Calculated results with some random noise added

crystal & system & functional & result \\
\hline
baddeleyite (ZrO$_{2}$) & $\mathrm{Ga_{Zr}}$-$\mathrm{Si_{Zr}}$ pair & approximate hybrid DFT (HSE06) & binding energy E$_{b}$ (positive if bound) for neutral pair from neutral constituents 1.09 eV \\
zinc-blende GaAs & $\mathrm{Se_{As}}$-$\mathrm{Sn_{Ga}}$ pair & approximate hybrid DFT (HSE06) & binding energy E$_{b}$ (positive if bound) for E$_{F}$ at midgap -0.49 eV \\